{"formula": "ScLi5O4", "sg": "Pbam, orthorhombic", "xc": "ML-r²SCAN", "electronic contribution to the dielectric constant from r2SCAN": 3.14}
{"formula": "W2Rb7KN4O4", "sg": "Pbcn, orthorhombic", "xc": "ML-r²SCAN", "high-frequency dielectric constant": 3.12}
{"formula": "LiSbSe3", "sg": "Pnma, orthorhombic", "xc": "ML-r2SCAN and r2SCAN+rVV10", "high-frequency dielectric constant": 11.0}
{"formula": "BaMgTc2Ru2O12", "sg": "P-1", "xc": "ML-r²SCAN", "high-frequency dielectric constant": 9.4}
{"formula": "Ba3SiSnTe8", "sg": "Pnma, orthorhombic", "xc": "ML-HSE06", "high-frequency dielectric constant": 8.4}
{"formula": "CuAsO4", "sg": "I-4", "xc": "ML-r2SCAN+U", "high-frequency dielectric constant": 5.51}
{"formula": "Ba3BAs3", "sg": "R-3m, rhombohedral", "xc": "ML-r2SCAN and r2SCAN+rVV10", "high-frequency dielectric constant": 7.48}
{"formula": "SeF8", "sg": "P-1, triclinic", "xc": "ML-r²SCAN", "electronic contribution to the dielectric constant from r2SCAN": 2.07}
{"formula": "ScBaTe2F", "sg": "P4/m, tetragonal", "xc": "ML-HSE06", "high-frequency dielectric constant": 6.44}
{"formula": "Li10Ca4Nb3As3O24", "sg": "Pmm2", "xc": "ML-r²SCAN", "electronic contribution to the dielectric constant from r2SCAN": 3.59}
{"formula": "Ta5NaK4O15", "sg": "Pmm2, orthorhombic", "xc": "ML-HSE06", "high-frequency dielectric constant": 4.33}
{"formula": "AlGaSe3", "sg": "Cc, monoclinic", "xc": "ML-r2SCAN and r2SCAN+rVV10", "high-frequency dielectric constant": 6.26}
{"formula": "AuAg2Ge2Si3P6", "sg": "Cm, monoclinic", "xc": "ML-HSE06", "high-frequency dielectric constant": 14.5}
{"formula": "Ba3Be4Si4Al4O21", "sg": "P21, monoclinic", "xc": "ML-r²SCAN", "high-frequency dielectric constant": 2.82}
{"formula": "M-TaSmO4", "xc": "ML-r²SCAN", "high-frequency dielectric constant": 4.32}
{"formula": "AuRbBr4", "sg": "C2/c, monoclinic", "xc": "ML-r2SCAN and r2SCAN+rVV10", "high-frequency dielectric constant": 4.06}
{"formula": "BiIrO(PO4)", "sg": "P21/c", "xc": "ML-HSE06", "high-frequency dielectric constant": 4.89}
{"formula": "Ag4Cd3F10", "sg": "I4/mmm", "xc": "ML-HSE06", "high-frequency dielectric constant": 2.67}
{"formula": "YSnPb3O8", "sg": "P212121", "xc": "ML-HSE06", "high-frequency dielectric constant": 5.01}
{"formula": "Sc2TiO5", "sg": "Pnma", "xc": "ML-HSE06", "high-frequency dielectric constant": 4.51}
{"formula": "Sr2BaI6O18", "sg": "P21/c, monoclinic", "xc": "ML-r²SCAN", "high-frequency dielectric constant": 3.56}
{"formula": "Co2BaO4", "sg": "P-31m, trigonal", "xc": "ML-r2SCANh", "high-frequency dielectric constant": 5.06}
{"formula": "PtSiS", "sg": "Pbca", "xc": "ML-r²SCAN", "high-frequency dielectric constant": 14.0}
{"formula": "Cs8N21OH", "sg": "Pmm2, orthorhombic", "xc": "ML-r²SCAN", "high-frequency dielectric constant": 2.52}
{"formula": "YCu3O6H6Cl3", "sg": "P-3m1, trigonal", "xc": "ML-r²SCAN", "high-frequency dielectric constant": 3.65}
{"formula": "ordered Zr0.25Ti0.75O2", "sg": "C222, orthorhombic", "xc": "ML-HSE06", "high-frequency dielectric constant": 4.87}
{"formula": "HgCdAsBr", "sg": "Pmma", "xc": "ML-r²SCAN", "electronic contribution to the dielectric constant from r2SCAN": 6.10}
{"formula": "AlInSeS2", "sg": "Cmc21, orthorhombic", "xc": "ML-r2SCAN and r2SCAN+rVV10", "high-frequency dielectric constant": 5.94}
{"formula": "NaGeSb", "sg": "P63mc, hexagonal", "xc": "ML-r2SCAN and HSE06", "high-frequency dielectric constant": 11.2}
{"formula": "ordered LaI2.25Br0.75", "sg": "P-62m, hexagonal", "xc": "ML-HSE06", "high-frequency dielectric constant": 4.87}
{"formula": "La5As3Se5S5N2", "sg": "C2", "xc": "ML-HSE06", "high-frequency dielectric constant": 7.19}
{"formula": "LaYFeBiS6", "sg": "P-4m2", "xc": "ML-HSE06", "high-frequency dielectric constant": 8.6}